Approximate values from a learned model for materials that may not exist.

When a Pm-3n Nb3Au(100)/I41/a SrZnF4(001) stack is calculated with ML-r2SCAN+rVV10 (remark: this method failed a lab check), the ideal work of separation is 1.63 J/m2.
When the ZrO2/TaSi3 interface is calculated with ML-r2SCAN meta-GGA (remark: a learned potential made the glass; this method failed a lab check), the Φm,eff is 3.98 eV.
When a Ti2CCl2 contact to BiOCl monolayer is calculated with ML-r2SCAN+rVV10 with HSE06 band edges (remark: this method failed a lab check), the ΦBn is 0.04 eV.
When a Fm-3m ZrC(100)/P63/mmc NiAs(10-10) stack, lattice match 2 is calculated with ML-r2SCAN+rVV10 (remark: this method failed a lab check), the ideal work of separation is 1.47 J/m2.